These calculated values have been blurred a little, so none is exact

| formula | space group | system | theory | remark | result |
|---|---|---|---|---|---|
| monoclinic HfO₂ | P2₁/c | Ta on the Hf site complexed with Ca on the Hf site | approximate HSE06 | - | double acceptor level (-1/-2) above E_v 4.94 eV |
| wurtzite AlN | P63mc | B on Al's site next to Zr on Al's site | approximate HSE06 | - | E_b (energy cost of separating the pair) for E_F = E_v + E_g/2 0.2 eV |
| 4H-SiC | - | N on the C site complexed with Cl on the C site | approximate HSE06 | - | E_b (energy cost of separating the pair) for Cl_{C}•• + N_{C}• -> (Cl_{C}-N_{C})••• -0.34 eV |
| ZrO2 | P21/c | Hf migration by the interstitial mechanism, monoclinic, charge +4 | approximate HSE06 | - | migration energy (E_m) parallel to [1 0 0] 2 eV |
| ordered Hf₀.₅Zr₀.₅O₂ | Pc | Si on the Hf site complexed with Al on the Zr site, alloy in an ordered configuration | approximate HSE06 | some electrons of Al_Zr–Si_Hf(-2) may be the host's own | E_b (energy cost of separating the pair) for Al_{Zr}′ + Si_{Hf}′ -> (Al_{Zr}-Si_{Hf})′′ 0.01 eV |